# ML estimates (not first-principles results)

| Crystal | Method | Remark | Predicted Tauc gap [eV] |
|---|---|---|---|
| amorphous Pt66Al34 oxynitride with 43% N | ML-r²SCAN with HSE06's shift | a learned potential made the glass; this method failed a lab check | 3.0 |
| Si$_{0.51}$Ta$_{0.49}$O$_{2.24}$ glass | ML-r²SCAN with HSE06's shift | a learned potential made the glass; this method failed a lab check | 5.1 |
| Hf$_{0.69}$Zn$_{0.23}$W$_{0.08}$O$_{1.85}$ glass | ML-r²SCAN with HSE06's shift | a learned potential made the glass; this method failed a lab check | 4.4 |
| Se$_{0.65}$Si$_{0.23}$Sb$_{0.12}$ glass | ML-r²SCAN with HSE06's shift | a learned potential made the glass; this method failed a lab check | 2.0 |
| Se$_{0.81}$As$_{0.11}$S$_{0.08}$ glass | ML-r²SCAN with HSE06's shift | a learned potential made the glass; this method failed a lab check | 1.5 |
| Se$_{0.58}$Ge$_{0.19}$As$_{0.16}$Ga$_{0.07}$ glass | ML-r²SCAN with HSE06's shift | a learned potential made the glass; this method failed a lab check | 1.5 |
| B$_{0.63}$Mg$_{0.31}$Si$_{0.06}$O$_{1.38}$ glass | ML-r²SCAN with HSE06's shift | a learned potential made the glass; this method failed a lab check | 6.9 |
| amorphous Al53Si29Sr18 oxide | ML-r²SCAN with HSE06's shift | a learned potential made the glass; this method failed a lab check | 6.0 |
| amorphous C23S77 | ML-r²SCAN with HSE06's shift | a learned potential made the glass; this method failed a lab check | 2.6 |
| Nb$_{0.89}$Si$_{0.07}$La$_{0.04}$O$_{2.43}$ glass | ML-r²SCAN with HSE06's shift | a learned potential made the glass; this method failed a lab check | 4.2 |
| amorphous K12Sb13Te75 | ML-r²SCAN with HSE06's shift | a learned potential made the glass; this method failed a lab check | 0.7 |
| amorphous Ge14Si6Ta77Ga3 | ML-r²SCAN with HSE06's shift | a learned potential made the glass; this method failed a lab check | 2.8 |
| Se$_{0.34}$S$_{0.32}$Ga$_{0.26}$Si$_{0.08}$ glass | ML-r²SCAN with HSE06's shift | a learned potential made the glass; this method failed a lab check | 2.1 |
| Bi$_{0.9}$Y$_{0.1}$O$_x$ glass | ML-r²SCAN with HSE06's shift | a learned potential made the glass; this method failed a lab check | 3.0 |
| amorphous Ag70In30 oxide | ML-r²SCAN with HSE06's shift | a learned potential made the glass; this method failed a lab check | 1.7 |
| aluminum strontium zirconium silicon oxynitride glass (Sr/(Al+Sr+Zr+Si) = 0.32, Zr/(Al+Sr+Zr+Si) = 0.18, Si/(Al+Sr+Zr+Si) = 0.16, N/(N+O) = 0.43) | ML-r²SCAN with HSE06's shift | a learned potential made the glass; this method failed a lab check | 3.7 |
| Zr$_{0.69}$Si$_{0.25}$Ta$_{0.06}$O$_{2.03}$ glass | ML-r²SCAN with HSE06's shift | a learned potential made the glass; this method failed a lab check | 5.2 |
| Nb$_{0.7}$Ba$_{0.3}$O$_{2.05}$ glass | ML-r²SCAN with HSE06's shift | a learned potential made the glass; this method failed a lab check | 4.5 |
| Se$_{0.72}$Sn$_{0.28}$ glass | ML-r²SCAN with HSE06's shift | a learned potential made the glass; this method failed a lab check | 1.1 |
| amorphous Ni67Bi16Lu17 oxide | ML-r²SCAN with HSE06's shift | a learned potential made the glass; this method failed a lab check | 3.5 |
| amorphous Al57Ta33Ti10 oxide | ML-r²SCAN with HSE06's shift | a learned potential made the glass; this method failed a lab check | 4.5 |
| Si$_{0.45}$B$_{0.43}$Y$_{0.12}$O$_{1.73}$ glass | ML-r²SCAN with HSE06's shift | a learned potential made the glass; this method failed a lab check | 6.9 |
| aluminum hafnium oxynitride glass (Hf/(Al+Hf) = 0.18, N/(N+O) = 0.23) | ML-r²SCAN with HSE06's shift | a learned potential made the glass; this method failed a lab check | 4.6 |
| amorphous B53Te36Ba11 oxide | ML-r²SCAN with HSE06's shift | a learned potential made the glass; this method failed a lab check | 4.0 |